Machine-learning estimates, not calculations

| crystal | functional | remark | result |
|---|---|---|---|
| Sr₃SnO(100) [Pm3̄m]/Tb(101̄0) [P6₃/mmc] stack | ML-r2SCAN+rVV10 | - | separation work 1.5 J/m2 |
| Pt(111) on a NiSi(011) (MnP type) substrate | ML-r2SCAN+rVV10 | this method has passed no lab check, and failed one on pairs that react | ideal work of separation (W_sep) 4 J/m2 |
| TmMg(110) [Pm3̄m]/ZrO₂(210) [Pca2₁] stack | ML-r2SCAN+rVV10 | this method failed a lab check: work of separation | separation work 2 J/m2 |
| RbDyO₂(101̄4) [R3̄m]/La₂Zr₂O₇(110) [Fd3̄m] stack | ML-r2SCAN+rVV10 | - | separation work 0.9 J/m2 |
| CoSi(100) [P2₁3]/CoSn(101̄0) [P6/mmm] stack | ML-r2SCAN+rVV10 | - | separation work 2.7 J/m2 |
| PrCd(110) [Pm3̄m]/CoGe₂(201) [Cmce] stack | ML-r2SCAN+rVV10 | - | separation work 2.5 J/m2 |
| Ti(0001) on a TiSi₂(111) (C54 structure) substrate | ML-r2SCAN+rVV10 | this method has passed no lab check, and failed one on pairs that react | ideal work of separation (W_sep) 3.9 J/m2 |
| Co₂FeAl(110) [Fm3̄m]/Mg₂Sn(110) [Fm3̄m] stack | ML-r2SCAN+rVV10 | this method failed a lab check: work of separation | separation work 2.3 J/m2 |
| P-4m2 InGaAs2(001) [zincblende (100)] on C2/c Li3TaO4(001) | ML-r2SCAN+rVV10 | - | separation work 1 J/m2 |
| Mg(0001) [P6₃/mmc]/Co(100) [Fm3̄m] stack | ML-r2SCAN+rVV10 | - | separation work 2.7 J/m2 |
| Cu₃Al(100) [Pmmn]/AuZn(110) [Pm3̄m] stack | ML-r2SCAN+rVV10 | - | separation work 2.8 J/m2 |
| LaCuO₃(011̄2) [R3̄c]/KF(100) [Fm3̄m] stack | ML-r2SCAN+rVV10 | this method failed a lab check: work of separation | separation work 1 J/m2 |
| Ti₅Si₄(100) [P4₁2₁2]/BaNiF₆(112̄0) [R3̄m] stack | ML-r2SCAN+rVV10 | this method failed a lab check: work of separation | separation work 4.2 J/m2 |
| Pm-3m SrTl(100) on P-3m1 CaMg2Sb2(0001) | ML-r2SCAN+rVV10 | this method failed a lab check: work of separation | separation work 1 J/m2 |
| Si₃Ge(110) [P4̄m2] [diamond structure (100)]/Ba₂HfS₄(001) [I4/mmm] stack | ML-r2SCAN+rVV10 | - | separation work 0.8 J/m2 |
| Pb(100) [Fm3̄m]/AgInSe₂(103) [I4̄2d] stack | ML-r2SCAN+rVV10 | this method failed a lab check: work of separation | separation work 0.7 J/m2 |